Estimates for ideal, clean interfaces

Crystal & Method & Remark & Work of separation [J/m²] \\
\hline
Ni (100) (Fm-3m)/Sn (110) (I4_1/amd) & ML-r2SCAN+rVV10 & - & 2.91 \\
P-3m1 Ta2C(0001) on Immm Na2PtO2(010) & ML-r2SCAN+rVV10 & this method failed a lab check: work of separation & 1.99 \\
SiS2 (010) (Ibam)/La2Si2O7 (011) (P2_1/c) & ML-r2SCAN+rVV10 & - & 0.29 \\
Zr (10-10) (P6_3/mmc)/Nb3Te (100) (Pm-3n) & ML-r2SCAN+rVV10 & - & 4.13 \\